Note: every value here is a machine-learned estimate of the named method's result; none was calculated or measured. Some random noise has been added.

With exchange and correlation described by ML-predicted hybrid DFT (HSE06), the binding energy of the complex (neutral defects, > 0 is attractive) for a complex of a sulfur interstitial and a cobalt atom occupying a silicon lattice site in zinc-blende SiGe (#216, chemically ordered alloy) is 0.9 eV.
[ML-predicted hybrid DFT (HSE06)] The binding energy (neutral defects, energy cost of separating the pair) for the W_{i}–Li_{i} center in diamond-cubic Ge is 0.7 eV.
Using ML-predicted hybrid DFT (HSE06), we find that the binding energy (positive if they attract) (between neutral defects) for the chlorine–oxygen complex (Cl_{i}–O_{Si}) in diamond cubic Si (Fd-3m, #227) is 2.9 eV.
In this work, the interstitial trapping energy for the Fe interstitial held at a vacant site bordered by two N in substitutional positions in Si (remark: all defects neutral) at the ML-predicted hybrid DFT (HSE06) level is 1.1 eV.
We report the ML-predicted hybrid DFT (HSE06) vacancy-dopant cluster binding energy (amount by which the neutral cluster lies below all its isolated neutral parts) for the vacancy-dopant cluster Mg3AsV in α-Ge as about 4.4 eV.
The predicted interstitial binding energy (relative to the existing neutral cluster and a distant neutral interstitial, positive if bound) for diamond-cubic Ge (Fd-3m) containing a single Mo interstitial attached to a vacancy decorated with two In on adjacent substitutional sites, using ML-predicted hybrid DFT (HSE06), is about 2.0 eV.
The Eb (energy released on pairing) for neutral defects for a Hf–Nb defect pair (Hf(Si)–Nb(i)) in silicon, according to ML-predicted hybrid DFT (HSE06), is 1.20 eV.
The E_bind (energy cost of separating the pair) for neutral defects obtained with ML-predicted hybrid DFT (HSE06) for a Cu interstitial defect paired with Br on a lattice site in diamond-cubic Ge is 1.6 eV.
The entry for the vacancy-dopant cluster Te2Bi2V in diamond cubic Si (Fd-3m) records the ML-predicted hybrid DFT (HSE06) total binding energy (fully separated minus clustered, neutral charge states throughout) as about 9.0 eV.
